Learned estimates of DFT results for materials that may not exist (not first-principles results):

With ML-r2SCAN, we obtain for Ga4ZnAs4Se5S2 [P2_1/m] an ε∞ (r2SCAN) of 7.40.
Calculations on Zn2SeS [I-4] with ML-r2SCAN yield an ε∞ (r2SCAN) of 5.92.
With ML-r2SCAN, we obtain for Sr2Zn2Sb2Te [P63/mmc] an electronic dielectric constant of 10.2.
With ML-r²SCAN and r²SCAN+rVV10, we obtain for AlH3 [C2/m] an electronic dielectric constant of 3.41.
Calculations on SnZnCaN2 [I-42m] with ML-r2SCAN yield an ε∞ (r2SCAN) of 9.1.
Calculations on CsAc(SeO4)2 [P-3] with ML-HSEsol yield an electronic dielectric constant of 2.50.
Calculations on Mo2AgRhO8 [I-4] with ML-HSE06 yield an electronic dielectric constant of 5.36.
Calculations on Ge2Sb4Se13S [P3m1] with ML-r2SCAN yield an ε∞ (r2SCAN) of 10.6.